# Predictions of a model fitted to DFT for known or invented materials

formula  method  remark  result
amorphous In48Se46S6  ML-r2SCAN+rVV10  a learned potential made the glass  density 5.71 g/cm³
junction between MgS0.3125Te0.6875 and In0.6875Al0.3125As0.75Sb0.25 on InP(001)  ML-HSE06+SOC  this method failed a lab check  hole barrier from the first layer into the second -0.92 eV